# Estimates from a network trained on simulations for materials that may not exist

Q: What does ML-r2SCAN give for PtSrBaS3 (C2/m)?
A: The phonon free energy at 600 K is -171 meV/atom.

Q: What does ML-r2SCAN give for Au2SrO4 (I4_1/a) (at 300 K)?
A: The median heat-carrier lifetime is 37.7 ps.

Q: What does ML-r2SCAN give for CaTl3O2N2 (C2/m)?
A: The N(E_F) is 0.144 per eV per atom.

Task: estimate the ML-r2SCAN result for Zn4Pt3Fe (P4/mmm).
Answer: density 13.5 g cm⁻³